ML estimates for possibly hypothetical materials (not calculations).

ML-r2SCAN+rVV10 run on a-Si0.95Ta0.05O0.62N0.93 (remark: a learned potential made the glass) finished: density = 3.21 g/cm³
ML-r2SCAN+rVV10 run on a-(Nb2O5)0.215(B2O3)0.174(ZrO2)0.306(HfO2)0.306 (remark: a learned potential made the glass) finished: density = 5.29 g/cm³
ML-r2SCAN+rVV10 run on amorphous Si86Pd14 oxide (remark: a learned potential made the glass) finished: density = 2.61 g/cm³
ML-r2SCAN+rVV10 run on amorphous Si60Y29Li11 oxide (remark: a learned potential made the glass) finished: density = 3.26 g/cm³